Estimates for ideal, clean interfaces

Formula	Functional	Remark	Interfacial work of separation [J m-2]
tetragonal TiAl(110)/trigonal Mg3Sb2(01-11)	ML-predicted r2SCAN+rVV10	this method failed a lab check: work of separation	1.32
P63/mmc MnBi(10-10) on Fm-3m ThN(111)	ML-predicted r2SCAN+rVV10	-	1.82
cubic Ca(110)/orthorhombic perovskite NaMgF3(001)	ML-predicted r2SCAN+rVV10	this method failed a lab check: work of separation	0.73
orthorhombic Ti9Se2(100)/cubic Mo3Si(110)	ML-predicted r2SCAN+rVV10	-	4.8
Im-3m Nb(110) on P-3m1 SiTe2(10-10)	ML-predicted r2SCAN+rVV10	-	2.94
CrB-type NiB(010)/NaCl-type ThP(100)	ML-predicted r2SCAN+rVV10	-	2.21
cubic HfC(100)/orthorhombic Ca2SnO4(101)	ML-predicted r2SCAN+rVV10	this method failed a lab check: work of separation	1.31
Cu3Au-type NbIr3(110)/α-Al(111)	ML-predicted r2SCAN+rVV10	-	5.33
monoclinic Ta6S(100)/cubic Nb3Pt(110)	ML-predicted r2SCAN+rVV10	-	4.98
rhombohedral Ag3AsSe3(11-20)/orthorhombic Y3GaO6(110)	ML-predicted r2SCAN+rVV10	-	0.64
cubic CoSi2(110)/HfO2(010) (Pbca)	ML-predicted r2SCAN+rVV10	this method failed a lab check: work of separation	1.83
fcc Cu(111)/rhombohedral SrSn2As2(0001)	ML-predicted r2SCAN+rVV10	-	1.31